Surrogate-model predictions

Compound & System & Method & Remark & ε(3-/2-) − E$_v$ [eV] \\
\hline
corundum (Al$_2$O$_3$) & Li dopant on an Al site paired with a Fe dopant on an Al site & surrogate HSE & shallow levels aren't counted & 5.35 \\